Within ML-r2SCAN, HfTiAl6V (space group P1) is found to have a Young's modulus of elasticity of 203 GPa. Within ML-r2SCAN+rVV10 shifted to the HSE06 gap, C$_{14}$H$_{10}$F$_{6}$N$_{2}$ (space group P$\bar{1}$, #2) is found to have an optical birefringence at 589 nm of 0.5. Within ML-r2SCAN, Sr$_{3}$Mg$_{2}$Zn (space group P4/mmm, #123) is found to have an A^U of 1.4. Within ML-r2SCAN+rVV10, Cu$_{3}$PdSbSe$_{5}$ (space group P3m1, #156) is found to have a Pugh's ductility index (B/G) of 4.1.